Approximate values from a learned model for materials that may not exist (not first-principles results):

With ML-r2SCAN, we obtain for Cu₄In₂Nb₉Y₃N₆ [Cm] an Im ε_inter at ħω = 0.5 eV of 54.
Calculations on Ir₆NbCr₅ [Cmmm] with ML-r2SCAN yield an Im ε_inter at ħω = 0.5 eV of 90.
Calculations on Ca2MgBi2 [C2/m] with ML-r2SCAN+rVV10 yield an Im ε_inter at ħω = 0.5 eV of 1.20.
With ML-r2SCAN+rVV10, we obtain for Zr₆IrNi₂ [P-31m] an Im ε_inter at ħω = 0.5 eV of 92.
Calculations on Ca₃Te₂Pd₉ [Immm] with ML-r2SCAN yield an Im ε_inter at ħω = 0.5 eV of 55.
With ML-r2SCAN, we obtain for Sn₆Zn₂Sc₃La₉C₄ [P-62m] an Im ε_inter at ħω = 0.5 eV of 23.9.
With ML-r2SCAN, we obtain for Hf₂HoSi₆ [P6/mmm] an Im ε_inter at ħω = 0.5 eV of 59.
Calculations on Pd₆BiNi₁₅Mg₂Sr [P1] with ML-r2SCAN yield an Im ε_inter at ħω = 0.5 eV of 106.
With ML-r2SCAN+U, we obtain for Co₄Cu₃O₁₂ [Im-3] an Im ε_inter at ħω = 0.5 eV of 12.9.
Calculations on Pd₂Nb₃V₃ [C2/m] with ML-r2SCAN yield an Im ε_inter at ħω = 0.5 eV of 121.
With ML-r2SCAN, we obtain for Mn₄C₂SbSe [P-6m2] an Im ε_inter at ħω = 0.5 eV of 49.
Calculations on GaCu₄V [C2/m] with ML-r2SCAN yield an Im ε_inter at ħω = 0.5 eV of 52.
With ML-r2SCAN, we obtain for Pd₈FeMg₂ [C2/m] an Im ε_inter at ħω = 0.5 eV of 78.
Calculations on Ga₂Ni₃ [Fmm2] with ML-r2SCAN yield an Im ε_inter at ħω = 0.5 eV of 74.
With ML-r2SCAN, we obtain for Sn₂Pd₈As [P4/mmm] an Im ε_inter at ħω = 0.5 eV of 35.0.
Calculations on In₄LaEu₃ [R-3m] with ML-r2SCAN yield an Im ε_inter at ħω = 0.5 eV of 55.
Calculations on Ba7Sc8FeAg7Pd13 [P3m1] with ML-r2SCAN yield an Im ε_inter at ħω = 0.5 eV of 65.
With ML-r2SCAN, we obtain for In3NiTe2Au6 [P-1] an Im ε_inter at ħω = 0.5 eV of 75.
Calculations on Mg₅SIn₂ [Cmcm] with ML-r2SCAN yield an Im ε_inter at ħω = 0.5 eV of 100.
Calculations on InAu₂Ru₂ [P4/mbm] with ML-r2SCAN yield an Im ε_inter at ħω = 0.5 eV of 50.
With ML-r2SCAN, we obtain for Ga₂Pt₄Sr [P4₂/mnm] an Im ε_inter at ħω = 0.5 eV of 36.5.
Calculations on SnAgY [Pnma] with ML-r2SCAN yield an Im ε_inter at ħω = 0.5 eV of 23.4.
Calculations on RuRh₃Sn₂ [P6₃/mmc] with ML-r2SCAN yield an Im ε_inter at ħω = 0.5 eV of 70.
Calculations on Be₂Pt₅Ge [Cm] with ML-r2SCAN yield an Im ε_inter at ħω = 0.5 eV of 60.
With ML-r2SCAN, we obtain for InY₂Ba₂ [P4/mmm] an Im ε_inter at ħω = 0.5 eV of 35.7.
With ML-r2SCAN, we obtain for Mo₁₂Nb₃HfN₄ [I4/mmm] an Im ε_inter at ħω = 0.5 eV of 82.
Calculations on BiCo [Pm-3m] with ML-r2SCAN yield an Im ε_inter at ħω = 0.5 eV of 31.3.
Calculations on Y3AuGa3 [C2/m] with ML-r2SCAN yield an Im ε_inter at ħω = 0.5 eV of 50.
With ML-r2SCAN, we obtain for Mg₆GeGa [P4/mmm] an Im ε_inter at ħω = 0.5 eV of 40.7.
With ML-r2SCAN, we obtain for Ga₂Cu₂Ni₇B₆W₆ [P2/m] an Im ε_inter at ħω = 0.5 eV of 69.
Calculations on P₁₂Ag₆Al [Im-3] with ML-r2SCAN yield an Im ε_inter at ħω = 0.5 eV of 24.5.
Calculations on Cu₂IrMg₃ [P-3m1] with ML-r2SCAN yield an Im ε_inter at ħω = 0.5 eV of 91.